According to ML-HSE06, C4H4Y6S4Zn (#19) has an estimated energy gap of 2.41 eV. According to ML-r2SCAN, InRh4Ga6 (P-6m2) has a B0 of 143 GPa. According to ML-r2SCAN+rVV10 with HSE06 band edges, tetragonal BaTiO3(110) on a tetragonal LaOF(100) substrate has an Ev(film) - Ev(substrate) of -0.13 eV. According to ML-HSE06, the titanium vacancy (V_Ti) in Bi2 Pd1 Ru1 Ti2 (#122) (remark: further charges may be stable) has an acceptor ionization energy (0/-) of 0.13 eV.